{"compound": "glassy HfO₂-La₂O₃ (29 mol% La₂O₃, balance HfO₂)", "method": "ML-r2SCAN+rVV10", "remark": "a learned potential made the glass", "mean coordination of the cations": 6.6}
{"compound": "glassy Al₀.₃₉Ga₀.₂₄La₀.₂₄B₀.₁₃OxNy (N/(N+O) = 0.3)", "method": "ML-r2SCAN+rVV10", "remark": "a learned potential made the glass", "mean coordination of the cations": 4.7}